Output of a DFT surrogate.

Calculations on double-layer Bi2CuSe4 with ML-r2SCAN+rVV10 (remark: this method failed a lab check) yield a work of separation of 0.36 J/m².

With ML-DFT-r2SCAN, we obtain for Al3FeCa2 (R-3m) a bulk modulus of 62 GPa.

Calculations on C16H14N4O2S (P-1) with ML-r2SCAN+rVV10 (remark: without LO-TO splitting) yield a top optical phonon of 3236 cm⁻¹.

Calculations on the (10-10) face of Zr2Hf3Si3B (P6_3/mcm) with ML-DFT-r2SCAN yield a work function of 4.5 eV.